# Predictions of a model fitted to DFT for real and hypothetical materials (not calculations)

Task: estimate the ML-r2SCAN+rVV10 with HSE06 band edges result for monolayer α-In2Se3 (tetrahedral In down) on ZrN(100) (remark: this method failed a lab check).
Answer: electron barrier -0.02 eV

Q: What does ML-r2SCAN+rVV10 with HSE06 band edges give for a Cu(100) contact to 1L PtS₂ (remark: this method failed a lab check)?
A: The electron barrier is 1.03 eV.

Task: estimate the ML-r2SCAN+rVV10 with HSE06 band edges result for an Ag(110) contact to 1L HfS₂ (remark: this method failed a lab check).
Answer: electron barrier 0.23 eV

Q: What does ML-r2SCAN+rVV10 with HSE06 band edges give for monolayer MoSSe (S side down) on Au(100) (remark: this method failed a lab check)?
A: The electron barrier is 0.51 eV.

Task: estimate the ML-r2SCAN+rVV10 with HSE06 band edges result for monolayer PtS2 on HfTe2 (remark: this method failed a lab check).
Answer: electron barrier 0.68 eV

Task: estimate the ML-r2SCAN+rVV10 with HSE06 band edges result for a TiS₂ contact to 1L PdS₂ (remark: this method failed a lab check).
Answer: electron barrier 1.59 eV

Task: estimate the ML-r2SCAN+rVV10 with HSE06 band edges result for a Sc(101̄0) contact to 1L α-In₂Se₃ (tetrahedral In down) (remark: this method failed a lab check).
Answer: electron barrier 0.40 eV

Task: estimate the ML-r2SCAN+rVV10 with HSE06 band edges result for a Pt₃Sn(111) contact to 1L GeSe (remark: this method failed a lab check).
Answer: electron barrier 1.09 eV

Task: estimate the ML-r2SCAN+rVV10 with HSE06 band edges result for a ZrSiTe contact to 1L h-BN (remark: this method failed a lab check).
Answer: electron barrier 3.74 eV

Q: What does ML-r2SCAN+rVV10 with HSE06 band edges give for a ZrN(100) contact to 1L MoTe₂ (remark: this method failed a lab check)?
A: The electron barrier is 0.40 eV.

Q: What does ML-r2SCAN+rVV10 with HSE06 band edges give for a PtTe contact to 1L WSi₂N₄ (remark: this method failed a lab check)?
A: The electron barrier is 1.73 eV.

Task: estimate the ML-r2SCAN+rVV10 with HSE06 band edges result for a NbC(100) contact to 1L ZrS₂ (remark: this method failed a lab check).
Answer: electron barrier 0.31 eV